MoIr5Ga4 (P4/mmm, No. 123)
functional: ML-r²SCAN
mean interband ε2 from 800 to 2500 nm: 34.4

Ba4MgSb3O12 (Im-3m, No. 229)
functional: ML-r²SCAN
mean interband ε2 from 800 to 2500 nm: 0.1

In3Si4Ge9Pt16 (R3, No. 146)
functional: ML-r²SCAN
mean interband ε2 from 800 to 2500 nm: 36.3

BaLaY2Se4 (P2/m, No. 10)
functional: ML-r2SCAN+rVV10
mean interband ε2 from 800 to 2500 nm: 6.3

SrZnSb2Ga4 (R-3m, No. 166)
functional: ML-r²SCAN
mean interband ε2 from 800 to 2500 nm: 32.9

Sr9Mg2Zn6B12Pt4 (P-3m1)
functional: ML-r²SCAN
mean interband ε2 from 800 to 2500 nm: 22.2

PdMo6Te6 (C2)
functional: ML-r2SCAN+rVV10
mean interband ε2 from 800 to 2500 nm: 10.4

Hf4C2TeS (P-6m2)
functional: ML-r²SCAN
mean interband ε2 from 800 to 2500 nm: 33.4

Mn3Zn12Pt2Au5 (C2/m)
functional: ML-r²SCAN
mean interband ε2 from 800 to 2500 nm: 50.6

SrMgCu (C2/m, No. 12)
functional: ML-r²SCAN
mean interband ε2 from 800 to 2500 nm: 34.4

CaLi2Au5 (Pbam, No. 55)
functional: ML-r²SCAN
mean interband ε2 from 800 to 2500 nm: 39.3

Ba4PbZn3O12 (I4/mmm, No. 139)
functional: ML-r²SCAN
mean interband ε2 from 800 to 2500 nm: 7.8